Calculated results with some random noise added

baddeleyite-type HfO<sub>2</sub>, calcium–silicon defect pair (Ca<sub>Hf</sub>–Si<sub>Hf</sub>)
functional: approximate DFT-HSE06
remark: some electrons of Ca_Hf–Si_Hf(-3) may be the host's own
binding energy of the complex (isolated defects minus complex) for (Ca<sub>Hf</sub>–Si<sub>Hf</sub>)′′′ from Ca<sub>Hf</sub>′′ + Si<sub>Hf</sub>′: 0.16 eV